Estimates, from a fitted model

Columns: ML-estimated bulk modulus B [GPa]; ML-estimated energy of formation [eV per atom]
Mn0.45Fe2.55O4 = 178 -1.74
MnSi2 (manganese disilicide) = 152 -0.28
Ti2CoP6Os3 = 200 -0.71
GeSbCl = 25.1 -0.44
Te0.95Se0.05 = 20.1 -0.02
TbCoPO = 125 -2.12
RuIn2.8Zn0.2 (P42/mnm) = 86 -0.20
Mo2Br8O = 11.9 -0.78
Cs2Sr(CO3)2 = 34.8 -2.22
In0.539Nb0.75La2.25Te4 (P6_3/m, no. 176) = 48.6 -1.36
Ba2ZnSnPF7 = 47.8 -3.03
H2Se = 7.9 -0.06
Al1.99Fe0.01GeO5 = 169 -2.92
LiOs2O6 (Fd-3m, no. 227) = 164 -1.29
Sc6N5 = 191 -2.00
Ta2InC0.47B0.53 (P6_3/mmc, no. 194) = 191 -0.42